compound, method, remark, result
Ge/Hg0.375Zn0.625S0.5625Se0.4375 on GaAs(001), ML-HSE06 with spin–orbit coupling, this method failed a lab check, conduction-band offset (Hg0.375Zn0.625S0.5625Se0.4375 minus Ge) -0.50 eV
"interface of AlSb with Al0.4375Ga0.5625As0.3125Sb0.6875, coherently strained to (110)-oriented GaSb", ML-HSE06 with spin–orbit coupling, this method failed a lab check, conduction-band offset (Al0.4375Ga0.5625As0.3125Sb0.6875 minus AlSb) -0.45 eV
"interface of Zn0.75Mg0.25S0.8125Te0.1875 with ZnxMg1−xS (x = 0.0625), coherently strained to (110)-oriented GaAs", ML-HSE06 with spin–orbit coupling, this method failed a lab check, conduction-band offset (Zn0.0625Mg0.9375S minus Zn0.75Mg0.25S0.8125Te0.1875) 0.47 eV
"interface of InxAl1−xAs (x = 0.75) with InxGa1−xAs (x = 0.875), coherently strained to (001)-oriented GaSb", ML-HSE06 with spin–orbit coupling, this method failed a lab check, conduction-band offset (In0.875Ga0.125As minus In0.75Al0.25As) -0.32 eV
"interface of In0.125Ga0.875As0.4375P0.5625 with InxGa1−xAs (x = 0.0625), coherently strained to (001)-oriented GaAs", ML-HSE06 with spin–orbit coupling, this method failed a lab check, conduction-band offset (In0.0625Ga0.9375As minus In0.125Ga0.875As0.4375P0.5625) -0.27 eV
"interface of In0.1875Al0.0625Ga0.75As with Ga0.375Al0.625As0.125P0.875, coherently strained to (001)-oriented GaAs", ML-HSE06 with spin–orbit coupling, this method failed a lab check, conduction-band offset (Ga0.375Al0.625As0.125P0.875 minus In0.1875Al0.0625Ga0.75As) 0.03 eV
"interface of In0.375Ga0.625P0.3125Sb0.6875 with InxAl1−xSb (x = 0.5), coherently strained to (001)-oriented In0.25Al0.75Sb", ML-HSE06 with spin–orbit coupling, this method failed a lab check, conduction-band offset (In0.5Al0.5Sb minus In0.375Ga0.625P0.3125Sb0.6875) 0.79 eV
AlAs/In0.3125Ga0.6875As0.125P0.875 on GaP0.875Sb0.125(110), ML-HSE06 with spin–orbit coupling, this method failed a lab check, conduction-band offset (In0.3125Ga0.6875As0.125P0.875 minus AlAs) 0.38 eV
"interface of AlxGa1−xN (x = 0.125) with In0.1875Al0.4375Ga0.375N, coherently strained to (0001)-oriented GaN", ML-HSE06 with spin–orbit coupling, this method failed a lab check, conduction-band offset (In0.1875Al0.4375Ga0.375N minus Al0.125Ga0.875N) -0.20 eV
Si0.125Ge0.875/GaAs on Si0.5Ge0.5(001), ML-HSE06 with spin–orbit coupling, this method failed a lab check, conduction-band offset (GaAs minus Si0.125Ge0.875) -0.03 eV
"interface of In0.375Ga0.625As0.75P0.25 with AlxGa1−xAs (x = 0.625), coherently strained to (001)-oriented GaAs0.875P0.125", ML-HSE06 with spin–orbit coupling, this method failed a lab check, conduction-band offset (Al0.625Ga0.375As minus In0.375Ga0.625As0.75P0.25) 0.45 eV
"interface of InAs1−xSbx (x = 0.125) with Zn0.125Cd0.875S0.625Se0.375, coherently strained to (110)-oriented InP", ML-HSE06 with spin–orbit coupling, this method failed a lab check, conduction-band offset (Zn0.125Cd0.875S0.625Se0.375 minus InAs0.875Sb0.125) 0.17 eV
"interface of Al0.8125Ga0.1875As0.625Sb0.375 with Al0.6875Ga0.3125As0.75Sb0.25, coherently strained to (110)-oriented InP", ML-HSE06 with spin–orbit coupling, this method failed a lab check, conduction-band offset (Al0.6875Ga0.3125As0.75Sb0.25 minus Al0.8125Ga0.1875As0.625Sb0.375) -0.08 eV
Al0.1875Ga0.8125As0.1875P0.8125/In0.3125Al0.6875P on GaAs(001), ML-HSE06 with spin–orbit coupling, this method failed a lab check, conduction-band offset (In0.3125Al0.6875P minus Al0.1875Ga0.8125As0.1875P0.8125) -0.09 eV
"interface of In0.25Al0.75As0.625P0.375 with InxGa1−xAs (x = 0.875), coherently strained to (001)-oriented AlAs0.5625Sb0.4375", ML-HSE06 with spin–orbit coupling, this method failed a lab check, conduction-band offset (In0.875Ga0.125As minus In0.25Al0.75As0.625P0.375) -0.80 eV
Al0.6875Ga0.3125N/In0.0625Al0.375Ga0.5625N on GaN(0001), ML-HSE06 with spin–orbit coupling, this method failed a lab check, conduction-band offset (In0.0625Al0.375Ga0.5625N minus Al0.6875Ga0.3125N) -0.60 eV
Al0.3125Ga0.6875As0.5625Sb0.4375/In0.125Ga0.875As on Si0.375Ge0.625(001), ML-HSE06 with spin–orbit coupling, this method failed a lab check, conduction-band offset (In0.125Ga0.875As minus Al0.3125Ga0.6875As0.5625Sb0.4375) -0.43 eV
Zn0.8125Cd0.1875S/Ge on Zn0.9375Cd0.0625S(001), ML-HSE06 with spin–orbit coupling, this method failed a lab check, conduction-band offset (Ge minus Zn0.8125Cd0.1875S) -0.15 eV
GaAs/AlAs0.875Sb0.125 on InP(001), ML-HSE06 with spin–orbit coupling, this method failed a lab check, conduction-band offset (AlAs0.875Sb0.125 minus GaAs) 0.40 eV
"interface of InxGa1−xAs (x = 0.8125) with Zn0.625Cd0.375S0.5Se0.5, coherently strained to (001)-oriented InP", ML-HSE06 with spin–orbit coupling, this method failed a lab check, conduction-band offset (Zn0.625Cd0.375S0.5Se0.5 minus In0.8125Ga0.1875As) 0.53 eV
"interface of GaAs1−xPx (x = 0.5) with Si0.25Ge0.71875Sn0.03125, coherently strained to (001)-oriented Si0.65625Ge0.34375", ML-HSE06 with spin–orbit coupling, this method failed a lab check, conduction-band offset (Si0.25Ge0.71875Sn0.03125 minus GaAs0.5P0.5) -0.22 eV
Al0.3125Ga0.6875As/In0.625Al0.375P on AlAs0.5625P0.4375(001), ML-HSE06 with spin–orbit coupling, this method failed a lab check, conduction-band offset (In0.625Al0.375P minus Al0.3125Ga0.6875As) -0.16 eV
InP/In0.625Ga0.375As on Hg0.375Mg0.625S(001), ML-HSE06 with spin–orbit coupling, this method failed a lab check, conduction-band offset (In0.625Ga0.375As minus InP) -0.33 eV
Al0.8125Ga0.1875As/Hg0.3125Cd0.0625Mg0.625S on GaAs(001), ML-HSE06 with spin–orbit coupling, this method failed a lab check, conduction-band offset (Hg0.3125Cd0.0625Mg0.625S minus Al0.8125Ga0.1875As) -0.76 eV
"interface of Si1−xGex (x = 0.78125) with Si1−xGex (x = 0.5), coherently strained to (001)-oriented Si0.78125Ge0.21875", ML-HSE06 with spin–orbit coupling, this method failed a lab check, conduction-band offset (Si0.5Ge0.5 minus Si0.21875Ge0.78125) -0.11 eV
"interface of AlAs1−xSbx (x = 0.0625) with AlP, coherently strained to (001)-oriented GaAs", ML-HSE06 with spin–orbit coupling, this method failed a lab check, conduction-band offset (AlP minus AlAs0.9375Sb0.0625) -0.43 eV
In0.125Ga0.875As/InAs on InAs(001), ML-HSE06 with spin–orbit coupling, this method failed a lab check, conduction-band offset (InAs minus In0.125Ga0.875As) -0.13 eV
Si0.25Ge0.75/GaP on AlP(001), ML-HSE06 with spin–orbit coupling, this method failed a lab check, conduction-band offset (GaP minus Si0.25Ge0.75) 0.19 eV
"interface of GaN with In0.125Al0.25Ga0.625N, coherently strained to (0001)-oriented AlN", ML-HSE06 with spin–orbit coupling, this method failed a lab check, conduction-band offset (In0.125Al0.25Ga0.625N minus GaN) -0.15 eV
"interface of GaAs with Al0.1875Ga0.8125As0.8125P0.1875, coherently strained to (001)-oriented InP", ML-HSE06 with spin–orbit coupling, this method failed a lab check, conduction-band offset (Al0.1875Ga0.8125As0.8125P0.1875 minus GaAs) 0.24 eV
"interface of Zn0.4375Cd0.5625S0.5625Te0.4375 with In0.6875Ga0.3125P0.5625Sb0.4375, coherently strained to (001)-oriented AlSb", ML-HSE06 with spin–orbit coupling, this method failed a lab check, conduction-band offset (In0.6875Ga0.3125P0.5625Sb0.4375 minus Zn0.4375Cd0.5625S0.5625Te0.4375) -0.24 eV
"interface of In0.1875Ga0.8125As0.0625Sb0.9375 with InxGa1−xAs (x = 0.125), coherently strained to (001)-oriented GaAs", ML-HSE06 with spin–orbit coupling, this method failed a lab check, conduction-band offset (In0.125Ga0.875As minus In0.1875Ga0.8125As0.0625Sb0.9375) -0.19 eV